Learned estimates of DFT results for possibly hypothetical materials (not simulated directly).

Crystal & Symmetry & Method & Remark & Highest zone-center phonon [cm⁻¹] \\
\hline
trigonal Na5Al(PO4)2F2 & P-3, trigonal & ML-DFT-r2SCAN & without LO-TO splitting & 1131 \\
monoclinic AgCuF3 & C2/c, monoclinic & ML-DFT-r2SCAN & without LO-TO splitting & 497 \\